# Predictions of a model fitted to DFT for materials that may not exist

Calculations on amorphous Si69Ta18Mg13 oxynitride with 15% N with ML-HSE06 (remark: a learned potential made the glass) yield an estimated energy gap including band tails of 4.0 eV. With ML-optB86b-vdW, we obtain for CuGe2 in Cmce an estimated band gap of 0.0 eV. With ML-r2SCAN, we obtain for amorphous Hf85Mg10Nb5 oxide (remark: a learned potential made the glass) a DC dielectric constant of 19. With ML-r2SCAN+rVV10, we obtain for a-Si0.8Zr0.09B0.06Ca0.05O1.326N0.396 (remark: a learned potential made the glass) an E-modulus of 93 GPa. With ML-r2SCAN, we obtain for amorphous Si63Mo21Hf16 oxynitride with 50% N (remark: a learned potential made the glass) a DC dielectric constant of 11. Calculations on rhombohedral MnO8Se2Sr in R-3, #148 with ML-r2SCAN+U and HSE06 yield a static dielectric constant of 13. With ML-r2SCAN, we obtain for H in the Cu matrix (T = 700 K) a free energy of solute segregation to grain boundaries of -0.2 eV. Calculations on cubic Cu12InTi4 in Im-3, #204 with ML-r2SCAN+rVV10 yield a modulus of elasticity in shear of 57 GPa. With ML-r2SCAN+U, we obtain for rhombohedral BaCoO8Se2 in R-3, #148 (at 300 K) a lattice thermal conductivity without isotope scattering of 2.2 W m⁻¹ K⁻¹. With ML-r2SCAN, we obtain for orthorhombic GeLiRu (150) in Cmcm, #63 a work function Φ of 3.7 eV. With ML-r2SCAN+rVV10, we obtain for a-Ge35Sb9Te31Se25 (remark: a learned potential made the glass) an E_form of 0.0 eV per atom. With ML-r2SCAN+rVV10 with HSE06 band edges, we obtain for a selenium antisite on the chlorine site (Se_Cl) in orthorhombic ClGaSe in Pnnm, #58 (remark: further charges may be stable) a trap level E_t − E_v (1-/0) of 1.9 eV. With ML-r2SCAN+U, we obtain for one tellurium and one strontium atom with their lattice sites swapped in monoclinic CrO6SrTe in C2, #5 (charge: 0) a formation energy of a close antisite pair of 4.7 eV. Calculations on 6H-perovskite Ba3CaO9Sb2 with ML-r2SCAN yield a static dielectric constant of 20. With ML-r2SCAN, we obtain for a-(Ga2O3)0.613(SrO)0.387 (remark: a learned potential made the glass) an estimated energy gap including band tails of 3.3 eV. With ML-HSE06, we obtain for Nd on Ba's site in Ba2CaAl2As4 in C2/m (remark: further charges may be stable; 4f levels left out) a trap level E_t − E_v (1-/0) of 1.0 eV. Calculations on one magnesium and one lithium atom with their lattice sites swapped in triclinic Li3MgO5Sb in P-1, #2 (charge: 0) with ML-r2SCAN yield a formation energy of a close antisite pair of 0.5 eV. With ML-r2SCAN+rVV10, we obtain for a film of Ba4Sb2O (101) [I4/mmm] on Ga4GeO8 (20-1) [C2/m] (remark: this method failed a lab check) a work of separation (WoS) of 0.9 J m-2. With ML-r2SCAN with hybrid band edges, we obtain for amorphous Sc0.9Hf0.1O1.33N0.15 on GaN (remark: a learned potential made the glass; this method failed a lab check) an electron tunneling barrier of 1.5 eV. With ML-r2SCAN, we obtain for monoclinic Al5Be2GaGe2N10 (101) in P21, #4 an ionisation energy of 5.8 eV. With ML-r2SCAN, we obtain for monoclinic Nb2O5 (100) in C2/c, #15 a surface energy σ of 0.9 J m-2. Calculations on a neutral yttrium-site vacancy (V_Y) in tetragonal Cr3Ge24Sc4Y21 in P42/mmc, #131 (Y-rich) with ML-r2SCAN yield an E_form of 2.4 eV. With ML-r2SCAN, we obtain for cubic Ga3La (111) in Pm-3m, #221 a work function Φ of 3.4 eV. Calculations on the junction between NaSbO3 and PbGeO3, pseudomorphic on LSAT(001) with an ML model of a dielectric-dependent hybrid + spin-orbit coupling (remark: this method failed a lab check) yield an electron barrier from the first layer into the second layer of -1.1 eV.